However they are worded, all statements below give machine-learned estimates of the named method's results, not calculations or measurements. Some random noise has been added.

As for a film of Co(0001) on BaO(001) (rock salt structure) with B impurities at 1.2e15 cm⁻² at the interface (remark: this method failed a lab check: a work of adhesion's change between two substrates), the work of separation after relaxation with estimated r2SCAN+rVV10 comes out at 2.6 J/m2.
The predicted work of adhesion (energy per area to part the interface into relaxed surfaces, leaving the impurity where the energy is lower) for CuZn(110) on A-type sesquioxide-type La2O3(0001) with 8.6e14 atoms/cm² of H trapped beneath the film (remark: not checked against measurements), using estimated r2SCAN, is 0.31 J/m2.
Based on estimated r2SCAN, the segregation energy for the Zr_i defect at the plane of contact between LaSn3 and Si(110) (remark: an idealized interface) is estimated at about -2.15 eV.
Estimated r2SCAN+rVV10 relaxed work of separation (impurity left on the energetically preferred surface) for the Ru(0001)-on-Zr-ended orthorhombic perovskite-type CaZrO3(010) interface carrying 1/4 ML of N (remark: this method failed a lab check: a work of adhesion's change between two substrates): 1.3 J/m².
The value we adopt for the estimated HSE06 neutral-state binding energy of the Se-on-S substitution adjacent to one Te atom in place of a host S atom in ZnS (F-43m) is 0.5 eV.
For a system consisting of the CoAl(110)/WSi-ended W5Si3-type W5Si3(110) interface with 5.2 Si atoms per square nanometre (remark: this method has passed no lab check, and failed one on pairs that react), the estimated r2SCAN+rVV10 work of adhesion (energy per area to part the interface into relaxed surfaces, leaving the impurity where the energy is lower) is 2.94 J/m2.
The estimated HSE06 prediction for the pair dissociation energy (energy needed to split the neutral pair into isolated neutral defects) of 4H-SiC with a single Na interstitial sitting right next to Ba occupying one Si site is about 2.8 eV.
Using estimated r2SCAN, we find that the segregation energy per atom (most stable interface position minus a position inside the semiconductor) for a single Mn interstitial at the interface that Si(001) forms with Zn (hcp) (remark: an idealized interface) is -1.6 eV.
